Estimates from a network trained on simulations for materials that may not exist (not first-principles results):

## ZrFe2SiP (I4mm)
ML-DFT-r2SCAN results
remark: without LO-TO splitting
top optical phonon: 475 cm⁻¹

## BiInO4 (P-1)
ML-r2SCAN0 results
remark: without LO-TO splitting
top optical phonon: 709 cm⁻¹